Estimates for ideal, clean interfaces

Calculations on the fcc Au (111)/cubic InAs (100) interface with ML-r²SCAN+rVV10 (remark: this method failed a lab check: work of separation) yield an interface separation energy of 1.2 J m⁻². With ML-r²SCAN+rVV10, we obtain for W (110) deposited on Mo2B (101) (remark: this method has passed no lab check, and failed one on pairs that react) a work of interfacial separation per unit area of 5.3 J m⁻². With ML-r²SCAN+rVV10, we obtain for the hexagonal Hf (10-11)/matlockite-type PbBrF (001) interface (remark: this method failed a lab check: work of separation) an interface separation energy of 1.5 J m⁻². Calculations on the tetragonal NbAs (001)/tetragonal BaTe3 (001) interface with ML-r²SCAN+rVV10 (remark: this method failed a lab check: work of separation) yield an interface separation energy of 2 J m⁻². Calculations on the orthorhombic Y3Ge4 (001)/mullite-type Bi2Al4O9 (010) interface with ML-r²SCAN+rVV10 (remark: this method failed a lab check: work of separation) yield an interface separation energy of 0.8 J m⁻². Calculations on the orthorhombic PtGe (001)/tetragonal ScVO4 (101) interface with ML-r²SCAN+rVV10 (remark: this method failed a lab check: work of separation) yield an interface separation energy of 0.7 J m⁻². With ML-r²SCAN+rVV10, we obtain for the monoclinic CuAl (11-2)/cubic ErSb (100) interface an interface separation energy of 1.5 J m⁻². With ML-r²SCAN+rVV10, we obtain for R-3m PdCoO2(0001) on P63mc ZnS(10-10) [4H polytype] (remark: this method failed a lab check: work of separation) an interface separation energy of 2.2 J m⁻². Calculations on the hexagonal Y5Ge3 (10-10)/cubic ScNiBi (110) interface with ML-r²SCAN+rVV10 (remark: this method failed a lab check: work of separation) yield an interface separation energy of 2.1 J m⁻². Calculations on the cubic PdCu3 (100)/cubic LiZn (111) interface with ML-r²SCAN+rVV10 yield an interface separation energy of 2.5 J m⁻². Calculations on Pt (001) deposited on B-terminated ReB2 (0001) with ML-r²SCAN+rVV10 (remark: this method has passed no lab check, and failed one on pairs that react) yield a work of interfacial separation per unit area of 3.6 J m⁻².